crystal	functional	separation between the metal and substrate slabs [Å]
Sc(0001) coating on ZnAl2O4(001) (spinel type)	ML-r²SCAN+rVV10	1.50
Ag(001) on MgAl2O4(001) (spinel structure)	ML-r²SCAN+rVV10	2.61
K(110) on BaSO4(100) (baryte structure)	ML-r²SCAN+rVV10	2.07
Ba(110) coating on La2SiO5(−101) (X1 oxyorthosilicate type)	ML-r²SCAN+rVV10	1.98
Cd(0001) coating on B-terminated ScB2(11−21) (aluminium diboride type)	ML-r²SCAN+rVV10	1.95
CuAu(101) coating on SiC(110) (zinc blende structure)	ML-r²SCAN+rVV10	1.98
Na(110) on TiO2(101) (rutile structure)	ML-r²SCAN+rVV10	1.47
Nb(110) on NbB(010) (CrB structure)	ML-r²SCAN+rVV10	2.22
Sb(0001) coating on VSi-terminated V3Si(001) (A15 type)	ML-r²SCAN+rVV10	1.81
Tl(0001) coating on HfO2(−111) (baddeleyite structure)	ML-r²SCAN+rVV10	2.30
Li(110) coating on Al2SiO5(101) (andalusite type)	ML-r²SCAN+rVV10	1.11
Pt(001) on PtSi(210) (MnP structure)	ML-r²SCAN+rVV10	1.45
Pb(111) on LiF(001) (rock salt structure)	ML-r²SCAN+rVV10	3.39
Pt(001) on Y-ended YB2(0001) (aluminium diboride structure)	ML-r²SCAN+rVV10	2.28
Zr(0001) on B-ended Mo2B(001) (CuAl2 structure)	ML-r²SCAN+rVV10	1.57
W(110) coating on ZrSi(111) (FeB type)	ML-r²SCAN+rVV10	1.63